These calculated values have been blurred a little, so none is exact

When nitrogen on the oxygen site next to a hydrogen atom at an interstitial site in α-quartz SiO2 (space group P3221) is calculated with approximate HSE06 (remark: N_O–H_i(-2) is lower with its parts further apart), the pair binding energy (N_O(-1) + H_i(-1) → N_O–H_i(-2)) is -0.92 eV.
We ran approximate HSE06 on the Mg-on-Hf substitution directly beside the W-on-Hf substitution in HfZrO4 (space group Pc) (an ordered alloy) (remark: the host may rearrange around Mg_Hf–W_Hf(+2)) and found that its distance of the +2/+1 level below the conduction band is 5.08 eV.